Machine-learning estimates

formula; method; remark; CBO (second layer relative to the first layer) [eV]
junction between GaP0.0625As0.9375 and Al0.625Ga0.375As0.875Sb0.125 on a (001) GaAs substrate; ML-HSE06 + spin-orbit coupling; this method failed a lab check; 0.21
GaAs0.9375P0.0625/In0.5625Al0.4375As0.125P0.875 on In0.875Al0.125As(001); ML-HSE06 + spin-orbit coupling; this method failed a lab check; 0.61
GaP/In0.375Al0.25Ga0.375P on GaAs(001); ML-HSE06 + spin-orbit coupling; this method failed a lab check; 0.20
junction between Ga0.25In0.75As and Ga0.5In0.5As on a (001) AlP0.25Sb0.75 substrate; ML-HSE06 + spin-orbit coupling; this method failed a lab check; 0.11
AlAs0.125P0.875/ZnSe on AlP(001); ML-HSE06 + spin-orbit coupling; this method failed a lab check; 0.32
junction between Ga0.5In0.5P and Al0.3125In0.6875As on a (001) GaAs substrate; ML-HSE06 + spin-orbit coupling; this method failed a lab check; -0.32
Si/Si0.75Ge0.21875Sn0.03125 on Si0.25Ge0.75(001); ML-HSE06 + spin-orbit coupling; this method failed a lab check; 0.24
junction between Ga0.6875In0.3125As and Al0.4375Ga0.5625As0.75Sb0.25 on a (001) Zn0.75Cd0.25Se substrate; ML-HSE06 + spin-orbit coupling; this method failed a lab check; 0.73
junction between AlSb0.9375As0.0625 and Al0.4375In0.5625P on a (001) GaAs substrate; ML-HSE06 + spin-orbit coupling; this method failed a lab check; 0.21
Al0.75Ga0.25P/InAs on AlAs(001); ML-HSE06 + spin-orbit coupling; this method failed a lab check; -0.46
junction between Ga0.5625In0.4375As and InP0.875As0.125 on a (110) InP substrate; ML-HSE06 + spin-orbit coupling; this method failed a lab check; 0.27
In0.6875Al0.3125As0.1875P0.8125/AlP on GaAs(001); ML-HSE06 + spin-orbit coupling; this method failed a lab check; -0.48
junction between Ge0.75Si0.25 and Ge0.9375Si0.0625 on a (110) Ge substrate; ML-HSE06 + spin-orbit coupling; this method failed a lab check; 0.00
junction between Mg0.1875Cd0.8125Se and Ga0.6875In0.3125Sb on a (001) ZnTe substrate; ML-HSE06 + spin-orbit coupling; this method failed a lab check; 0.38
AlSb/In0.125Ga0.875As0.75Sb0.25 on GaAs0.4375P0.5625(001); ML-HSE06 + spin-orbit coupling; this method failed a lab check; 0.28
Zn0.375Cd0.625S0.6875Te0.3125/In0.25Ga0.75As on Ge(110); ML-HSE06 + spin-orbit coupling; this method failed a lab check; 0.02
junction between In0.375Al0.5Ga0.125N and Ga0.8125Al0.1875N on a (10−10) GaN substrate; ML-HSE06 + spin-orbit coupling; this method failed a lab check; 0.65
junction between Cd0.9375Hg0.0625Te and Cd0.3125Hg0.6875Te on a (001) CdTe substrate; ML-HSE06 + spin-orbit coupling; this method failed a lab check; -0.74
junction between GaP0.875As0.125 and Ga0.625In0.375P on a (001) GaAs0.625P0.375 substrate; ML-HSE06 + spin-orbit coupling; this method failed a lab check; 0.13
junction between Zn0.3125Hg0.6875Te and Al0.75Ga0.25As0.4375Sb0.5625 on a (001) InP substrate; ML-HSE06 + spin-orbit coupling; this method failed a lab check; 0.82
InAs/GaAs on InP(001); ML-HSE06 + spin-orbit coupling; this method failed a lab check; 0.38
Hg0.5625Mg0.4375S/In0.375Al0.625As on GaAs(110); ML-HSE06 + spin-orbit coupling; this method failed a lab check; 0.90
junction between Ga0.8125Al0.1875N and Al0.75In0.25N on a (10−10) Al0.6875Ga0.3125N substrate; ML-HSE06 + spin-orbit coupling; this method failed a lab check; -0.24
junction between Cd0.5Zn0.5Te and In0.5625Al0.4375As0.375Sb0.625 on a (110) InAs0.625P0.375 substrate; ML-HSE06 + spin-orbit coupling; this method failed a lab check; -0.30
junction between Ga0.0625In0.9375As and In0.4375Al0.4375Ga0.125As0.3125P0.6875 on a (001) InP substrate; ML-HSE06 + spin-orbit coupling; this method failed a lab check; 0.89
junction between Ga0.4375In0.5625As and GaP on a (110) GaSb substrate; ML-HSE06 + spin-orbit coupling; this method failed a lab check; 0.23
junction between In0.125Al0.875As0.5625Sb0.4375 and Hg0.125Cd0.875S0.6875Se0.3125 on a (110) InP substrate; ML-HSE06 + spin-orbit coupling; this method failed a lab check; -1.10
junction between Zn0.875Cd0.0625Mg0.0625Se and Al0.375In0.625P on a (001) GaP substrate; ML-HSE06 + spin-orbit coupling; this method failed a lab check; -0.10
junction between In0.125Ga0.875As0.1875Sb0.8125 and AlSb on a (110) In0.9375Ga0.0625P substrate; ML-HSE06 + spin-orbit coupling; this method failed a lab check; 0.03
junction between Ge and ZnTe0.3125S0.6875 on a (110) GaAs substrate; ML-HSE06 + spin-orbit coupling; this method failed a lab check; 0.08
junction between Si0.46875Ge0.5Sn0.03125 and Ga0.875Al0.125As on a (001) GaAs substrate; ML-HSE06 + spin-orbit coupling; this method failed a lab check; 0.22
junction between HgTe0.125Se0.875 and AlSb0.3125As0.6875 on a (001) InP substrate; ML-HSE06 + spin-orbit coupling; this method failed a lab check; 1.41